{"compound": "interface of Ba₀.₅Ca₀.₅Sn₀.₅Ti₀.₅O₃ with PbTiO₃, pseudomorphic on CaHf₀.₇₅Ge₀.₂₅O₃(001)", "method": "an ML model of a dielectric-dependent hybrid + spin-orbit coupling", "remark": "this method failed a lab check", "electron barrier from the first layer into the second [eV]": -1.17}
{"compound": "interface of Ga₀.₂₅Al₀.₇₅As with Si₀.₇₈₁₂₅Ge₀.₀₉₃₇₅Sn₀.₁₂₅, pseudomorphic on InP(001)", "method": "ML-HSE06 + spin-orbit coupling", "remark": "this method failed a lab check", "electron barrier from the first layer into the second [eV]": -0.52}
{"compound": "orthorhombic RuIr₄B₃", "space_group": "Pmmm", "system": "(011) slab", "method": "an ML model of the study of adsorption in HSE06+D4 (starting from r2SCAN+rVV10's structures)", "adsorption energy of S by HSE06+D4 [eV]": -2.14}
{"compound": "Y₀.₄₄Si₀.₃₁Sc₀.₂₅O₁.₂₀₄N₀.₃₀₁ glass", "method": "ML-DFT (r2SCAN)", "remark": "a learned potential made the glass", "predicted gap with tail states [eV]": 3.42}
{"compound": "monoclinic ordered Sr₀.₅Ca₀.₅Mg₀.₅Hg₀.₅S₂", "space_group": "P2₁/c", "system": "(11-1) slab", "method": "ML-DFT (r2SCAN)", "surface energy [J/m2]": 0.48}
{"compound": "triclinic AlAg₃F₈", "space_group": "P1", "method": "ML-DFT (r2SCAN)", "energy of formation [eV/atom]": -2.08}
{"compound": "trigonal BiGeBO₅", "space_group": "P3₁", "method": "ML-r2SCAN and HSE06", "static permittivity": 17.1}
{"compound": "YNi4Au", "space_group": "F-43m", "method": "ML-DFT (r2SCAN)", "bulk modulus [GPa]": 160}